a-Ga54Ge17Te29 | ML-r2SCAN+rVV10 (remark: a learned potential made the glass) | density 5.44 g/cm^3
a-Ga28As10B30Se32 | ML-r2SCAN+rVV10 (remark: a learned potential made the glass) | density 4.58 g/cm^3